Machine-learning estimates, not calculations

ML-predicted HSE06 run on c-Si, Se–Cu complex (Se_Si–Cuᵢ) finished: binding energy (positive if they attract) (Se_Si(0) + Cu_i(0) → Se_Si–Cu_i(0)) = 0.78 eV